Predictions of a model fitted to DFT (not first-principles results):

compound	space group	method	electronic polarisability [Å³ per formula unit]
NaLa6H3S2O15	Pc	ML-DFT-HSE06	40.2